Surrogate-model predictions

## 4H-SiC, single N atom replacing C in the first coordination shell of one Fe atom in an interstitial position
estimated HSE06 results
complex binding energy, N_C(+1) + Fe_i(0) + e⁻ → N_C–Fe_i(0): 0.32 eV

## bulk 2H-WSe2, nearest-neighbour pair of the Ti-on-W substitution and the Ge-on-W substitution
estimated HSE06 results
remark: shallow levels aren't counted
0/-1 level relative to the VBM: 0.13 eV

## diamond cubic Si, nearest-neighbour pair of the Na interstitial and the Cu_i defect
estimated HSE06 results
Fermi-level-dependent binding energy at mid-gap: -0.23 eV

## baddeleyite-type HfO2, F_O-Nb_Hf complex
ML-estimated HSE06 results
remark: shallow levels aren't counted
+2/+1 level, VBM-referenced: 3.39 eV

## bixbyite In2O3 (Ia-3), carbon replacing an oxygen atom paired with phosphorus substituting for indium
surrogate HSE06 results
remark: shallow levels aren't counted
+4/+2 charge-state transition energy above the VBM: 1.87 eV

## crystalline InGaZnO4, with Ga and Zn ordered in rows, Li-on-In substitution directly beside Ge substituting for Zn
ML-estimated HSE06 results
binding energy in the neutral charge state: 5.52 eV

## α-Al2O3, P_O-V_O pair in charge state +1
estimated r2SCAN results
energy barrier for diffusion (excluding formation): 2.68 eV

## C54 TiSi2, Lu on the Ti site paired with a Ti vacancy
surrogate r2SCAN results
energy barrier for diffusion (excluding formation): 4.02 eV

## GaN (P63mc), Mn atom at an interstitial site in the +4 charge state, wurtzite
ML-r2SCAN results
migration barrier: 1.99 eV

## SiO2 (P3221), interstitial B diffusion, α-quartz, charge +1
surrogate r2SCAN results
activation energy for migration: 1.47 eV

## ZrO2, Mn in interstitial configuration with charge 0, monoclinic
ML-estimated HSE06 results
energy barrier for diffusion (excluding formation): 2.49 eV

## Ga2O3 (C2/m), migration of interstitial W, β-phase, charge +2
ML-estimated HSE06 results
migration barrier: 1.34 eV

## diamond-cubic Ge, substitutional As on the Ge sublattice paired with interstitial Co
estimated HSE06 results
binding energy (positive if they attract) (As_Ge(+1) + Co_i(+1) + 2 e⁻ → As_Ge–Co_i(0)): -0.08 eV

## HfZrO4 (Pc), B substituting for Zr paired with substitutional Si on the Hf sublattice, an ordered alloy
ML-HSE06 results
remark: shallow levels aren't counted
ε(+1/0) − E_V: 1.08 eV

## cubic GaP, Hf on Ga's site next to Zn on Ga's site
ML-predicted HSE06 results
E_B (neutral): 2.62 eV

## bixbyite Y2O3, Hf on Y's site next to Lu on Y's site
estimated HSE06 results
remark: shallow levels aren't counted
transition level above valence band (0/-1): 5.41 eV

## quartz-type GeO2, 1NN complex of the Ti_Ge substitutional defect with a vacant O site
ML-estimated HSE06 results
fixed-charge binding energy (q = +2): 0.54 eV

## wurtzite AlN (P63mc), C at a site normally held by N adjacent to Co at an interstitial site
surrogate HSE06 results
Fermi-level-dependent binding energy at the conduction band's bottom: 0.15 eV

## β-Si3N4 (P63/m), nearest-neighbour configuration of Nb on the Si sublattice and a single La atom replacing Si
estimated HSE06 results
remark: shallow levels aren't counted
thermodynamic 0/-1 level above the valence band: 3.76 eV

## LaAlO3 (R-3c), migration of interstitial Bi, rhombohedral, charge +1
ML-predicted HSE06 results
long-range migration barrier: 1.14 eV

## zinc-blende SiGe (F-43m), nearest-neighbour pair of a single K interstitial and interstitial H, an ordered alloy
surrogate HSE06 results
remark: shallow levels aren't counted
transition level above valence band (+2/0): 0.08 eV